1. InAlAs2(001)/α-FeSi2 interface: ML-DFT-r2SCAN interface energy 1.87 J/m²
2. Dy2Se3 [#70], Dy-site La: an ML model of the study of a defect (r2SCAN, against HSE06's band edges) (remark: further charges may be stable) defect formation energy for a midgap Fermi level, minimized over the allowed atomic chemical potentials 0.31 eV
3. Ti [Im-3m], dilute As solute: ML-DFT-r2SCAN dissolution energy from the elemental solute -1.92 eV
4. TaAs2(001) [#12]: ML-RPBE ΔE_ads(OH) at the RPBE level -0.35 eV